## MgCa₅S₆ (C2/m, monoclinic)
ML-HSE06 results
predicted band gap: 3.52 eV